Estimates from a network trained on simulations (not first-principles results).

When an InAs1−xPx (x = 0.625)/AlAs1−xSbx (x = 0.5) heterostructure on In0.75Al0.25As(001) is calculated with ML-HSE06 with spin–orbit coupling (remark: this method failed a lab check), the VBO (InAs0.375P0.625 relative to AlAs0.5Sb0.5) is -0.20 eV. When BiScO3/Ba0.5Pb0.5SnO3 on KNbO3(001) is calculated with an ML model of a dielectric-dependent hybrid with spin–orbit coupling (remark: this method failed a lab check), the VBO (BiScO3 relative to Ba0.5Pb0.5SnO3) is 0.73 eV. When Sr4MgSiNi2Pt2 [#71] is calculated with ML-DFT-PBEsol, the estimated band gap E_g is 0.00 eV. When Ti4CuS8 [#216] is calculated with ML-DFT (r2SCAN), the bulk modulus B_0 is 72 GPa.